Estimates for ideal, clean interfaces

We ran ML-r2SCAN+rVV10 on cubic Yb(111) on a trigonal SiTe2(10-10) substrate and found that its separation work is 2.16 J m⁻².

We ran ML-r2SCAN+rVV10 on rhombohedral BaTiF6(10-10) on a tetragonal AgYTe2(001) substrate and found that its separation work is 0.62 J m⁻².